Estimates from a network trained on simulations for possibly hypothetical materials:

Calculations on amorphous hafnium aluminum yttrium germanium oxynitride (Al/(Hf+Al+Y+Ge) = 0.35, Y/(Hf+Al+Y+Ge) = 0.15, Ge/(Hf+Al+Y+Ge) = 0.05, N/(N+O) = 0.37) with ML-r2SCAN meta-GGA (remark: a learned potential made the glass) yield a total dielectric constant (electronic + ionic) of 17.4.
Calculations on amorphous Ta0.46Nb0.29La0.15Hf0.1O2.3 with ML-r2SCAN meta-GGA (remark: a learned potential made the glass) yield a total dielectric constant (electronic + ionic) of 20.1.
With ML-r2SCAN meta-GGA, we obtain for amorphous Nb0.43Si0.27Ga0.23Ba0.07O2.03 (remark: a learned potential made the glass) a total dielectric constant (electronic + ionic) of 11.5.
Calculations on amorphous La78B9Al8Li5 oxide with ML-r2SCAN meta-GGA (remark: a learned potential made the glass) yield a total dielectric constant (electronic + ionic) of 23.5.